Machine-learning estimates, not calculations

Formula	Symmetry	System	Functional	Result
baddeleyite-type HfO2	-	substitutional nickel impurity at the hafnium site next to a substitutional carbon impurity at the oxygen site (Ni(Hf)–C(O))	ML-HSE	association energy ((C(O)–Ni(Hf))[0] from C(O)[+2] + Ni(Hf)[−2], energy released on pairing) 3.13 eV
quartz (SiO2)	P3_221	substitutional calcium impurity at the silicon site next to a substitutional aluminum impurity at the silicon site (Ca(Si)–Al(Si))	ML-predicted HSE	association energy ((Al(Si)–Ca(Si))[−3] from Al(Si)[−1] + Ca(Si)[−2], energy released on pairing) -1.99 eV
zinc-blende InP	-	substitutional silicon impurity at the phosphorus site next to a substitutional gallium impurity at the phosphorus site (Si(P)–Ga(P))	surrogate HSE	association energy ((Ga(P)–Si(P))[−2] from Ga(P)[−1] + Si(P)[−1], energy released on pairing) -0.1 eV
4H-SiC	P63mc	interstitial C next to interstitial Co	ML-predicted HSE	association energy (p-type limit, EF = Ev, energy released on pairing) -0.95 eV
sapphire (Al2O3)	-	substitutional scandium impurity at the aluminum site next to a substitutional lanthanum impurity at the aluminum site (Sc(Al)–La(Al))	ML-predicted HSE	association energy (n-type limit, EF = Ec, energy released on pairing) 0.73 eV
ordered Hf0.5Zr0.5O2	Pc	fluorine at an interstitial site next to a substitutional yttrium impurity at the hafnium site (F(i)–Y(Hf)), ordered alloy structure	ML-HSE	association energy (neutral pair from neutral constituents, energy released on pairing) 1 eV
monoclinic ZrO2	P2_1/c	hydrogen at an interstitial site next to a substitutional lithium impurity at the zirconium site (H(i)–Li(Zr))	ML-HSE	association energy ((Li(Zr)–H(i))[−4] from Li(Zr)[−3] + H(i)[−1], energy released on pairing) -0.26 eV
hexagonal La2O3	P-3m1	vacancy of O next to interstitial Li	ML-predicted HSE	association energy ((V(O)–Li(i))[+3] from V(O)[+2] + Li(i)[+1], energy released on pairing) -0.17 eV
bixbyite In2O3	Ia-3	Ga on O's site next to interstitial vanadium (V, which isn't a vacancy)	ML-HSE	association energy (neutral pair from neutral constituents, energy released on pairing) 1.89 eV
alpha-quartz GeO2	-	substitutional phosphorus impurity at the oxygen site next to a substitutional boron impurity at the germanium site (P(O)–B(Ge))	ML-estimated HSE	association energy ((B(Ge)–P(O))[0] from B(Ge)[−1] + P(O)[+1], energy released on pairing) 2.17 eV
hexagonal BN	-	substitutional zirconium impurity at the boron site next to a substitutional titanium impurity at the boron site (Zr(B)–Ti(B))	ML-predicted HSE	association energy (neutral pair from neutral constituents, energy released on pairing) 1.37 eV
wurtzite ZnO	P63mc	P on Zn's site next to a vacancy of O	estimated HSE	association energy ((P(Zn)–V(O))[+5] from P(Zn)[+3] + V(O)[+2], energy released on pairing) -2.07 eV